{"compound": "layered perovskite RbLaNb2O7", "space_group": "Imma", "system": "(010) slab, from the bulk band edges", "method": "ML-DFT-r2SCAN", "valence band maximum below the vacuum level [eV]": 4.7}
{"compound": "Nb5Rh3", "space_group": "I4/mcm", "system": "Rh and Nb on each other's sites, charge: 0", "method": "ML-DFT-r2SCAN", "formation energy of a pair of neighbouring anti-site defects [eV]": 1.0}
{"compound": "C28H32B2N8O2Mo4U", "space_group": "P-1", "method": "ML-r2SCAN+rVV10", "estimated E_gap [eV]": 0.9}
{"compound": "monolayer GeSe on a Ru(10-11) electrode", "method": "ML-r2SCAN+rVV10 with HSE06 band edges", "remark": "this method failed a lab check", "Schottky barrier Φn [eV]": 0.8}
{"compound": "interface of Si with ZnCdS (Zn fraction 0.625), coherently strained to (001)-oriented GaAs", "method": "ML-HSE06 + spin-orbit coupling", "remark": "this method failed a lab check", "barrier height for holes going from the first layer to the second layer [eV]": 1.3}
{"compound": "TbZn3Cu8GePt", "space_group": "Cm", "system": "neutral Tb vacancy, Tb-rich", "method": "ML-DFT-r2SCAN", "energy of formation [eV]": 3.5}
{"compound": "Fm-3m NaBr(100) covered by Fm-3m Ca(110)", "method": "ML-r2SCAN+rVV10 with HSE06 band edges", "remark": "this method failed a lab check", "Schottky barrier Φn [eV]": 0.4}
{"compound": "Mg3Ag4Rh intermetallic", "space_group": "I4_1/amd", "method": "ML-DFT-r2SCAN", "bare plasma frequency ωpl [eV]": 5.5}